Provenance: each value below was estimated by a machine-learned model emulating the named method, and none was calculated or measured. Some random noise has been added.

With ML-r2SCAN+rVV10, the interfacial work of separation (both surfaces relaxed, impurity retained by the one that binds it more strongly) for Ni2B(101) coated with Ru(0001), with S at an areal density of 7.9 nm^-2 at the boundary (remark: this method has passed no lab check, and failed one on pairs that react) is 1.4 J/m^2.
With ML-r2SCAN meta-GGA, the work of separation (relaxed separated slabs minus the joined interface, per unit area, with the impurity on its preferred side) for Au(001) on W2B(101) with 1.0e15 atoms/cm² of H where the two meet (remark: not checked against measurements) is 1.4 J/m^2.
In ML-r2SCAN meta-GGA, the dopant segregation energy (positive if the dopant prefers the semiconductor interior to every interface site) associated with one Se atom in place of a host Ge atom at the interface that Ge(001) forms with HfSi2 (C49) (remark: an idealized interface) is -3.45 eV.
For the association energy (neutral defects, > 0 is attractive) of a vacancy of Ge next to Fe on Ge's site in diamond-cubic Ge (Fd-3m), ML-HSE06 hybrid DFT yields 1.3 eV.
The ML-r2SCAN meta-GGA data give the film-substrate work of separation (including relaxation, with the impurity remaining on the surface where it is more stable) for Co(0001) in contact with Sr-terminated SrHfO3(101) across an interface containing 6.0 atoms of Cr per square nanometre (remark: not checked against measurements) as 2.12 J/m^2.
